| formula | symmetry | case | functional | remark | result |
|---|---|---|---|---|---|
| Zr₂Ta₂TlIr₄ intermetallic | P3, No. 143 | - | ML-HSE06 | - | predicted band gap 0.00 eV |
| Ti₂O₃F₂ | Cmmm, No. 65 | - | ML-r2SCAN+U and HSE06 | - | electronic permittivity 4.25 |
| In0.125Ga0.875As0.4375P0.5625/Al0.625Ga0.375As0.5P0.5 on GaAs(001) | - | - | ML-HSE06 + SOC | this method failed a lab check | electron barrier from the first layer into the second -0.11 eV |
| HoTe (100)/Ga₂Te₅ (100) contact, lattice match 2 | - | - | ML-r2SCAN+rVV10 with HSE06 band edges | this method failed a lab check; 4f levels left out | electron barrier 0.53 eV |
| non-crystalline (Ge₀.₃₉Hf₀.₃₁Ti₀.₃)O₂ | - | - | ML-r2SCAN+rVV10 | a learned potential made the glass | formation energy -2.80 eV/atom |
| MgTiZn2Si2O9 | P4/nmm | - | ML-HSE06 | - | electronic permittivity 3.12 |
| LiIrO₂ (lithium iridium oxide) | P6₃/mmc, No. 194 | - | ML-r2SCANh | - | static permittivity 17.5 |
| LaCaPt₂Sn₂ intermetallic | P-3m1, No. 164 | - | ML-r²SCAN | - | energy of formation -1.03 eV/atom |
| Nb5Rh4Pt | P4/mmm | - | ML-r²SCAN | - | bulk modulus 241 GPa |
| Hf₆CuSn₂ intermetallic | P-62m, No. 189 | - | ML-r²SCAN | - | bulk modulus 125 GPa |
| LuNbO₄ (010) covered by BaF₂ (110) | - | - | ML-r2SCAN+rVV10 with HSE06 band edges | - | valence offset (film less substrate) -1.62 eV |
| Mg₂P₂Se₆ | R-3, No. 148 | iodine substitutional on selenium (I_Se), growth conditions most conducive to defect formation | ML-r2SCAN+rVV10 with HSE06 band edges | further charges may be stable | formation energy with Fermi level in mid gap 1.96 eV |
| MgZn2-type KAg₂ | - | - | ML-r²SCAN | - | plasma frequency 4.49 eV |
| Sr4ZnSn | P-1 | - | ML-r²SCAN | - | predicted band gap 0.00 eV |
| FePrWO₆ (iron praseodymium tungsten oxide) | P4₂nm, No. 102 | - | ML-r2SCAN+U | - | energy of formation -2.55 eV/atom |
| Sr₃WO₆ (strontium tungsten oxide) | R-3, No. 148 | - | ML-r²SCAN | - | static permittivity 13.0 |